# Learned estimates of DFT results for materials that may not exist (not simulated directly)

ML α-In2Se3 (tetrahedral In down) contacted by Sc(10-10) | ML-r2SCAN+rVV10 with HSE06 band edges (remark: this method failed a lab check) | electron barrier: 0.4 eV
MgFeAlTe4 (P3m1), Cl on Te's site | ML-r2SCAN with HSE06 band edges (remark: further charges may be stable) | transition level above valence band (0/-1): 0.8 eV